Estimates, from a fitted model

Columns: ML-estimated band-gap energy [eV]; ML-estimated thermal conductivity [W/(m K)]; ML-estimated heat of formation [eV/atom]; ML-estimated atomic volume Ω [Å³/atom]
HoOSbSe2: 0.87 1.5 -1.74 22
CsS3TbZn: 3.26 1.2 -1.79 27
NCl2.91Br0.09O4F10: 3.94 0.9 -0.74 14.6
Sr0.3Ca0.7FeB0.97N0.94: 0.65 6.5 -0.77 13.4
LiTbSe2 [R-3m]: 2.61 2.1 -1.91 23
CsSn0.5Mn0.5Br3: 2.56 0.39 -1.48 36
Na1.94Cu0.06ZrSe3: 1.79 1.1 -1.47 24
ErV2BiS8: 1.02 1.1 -0.99 22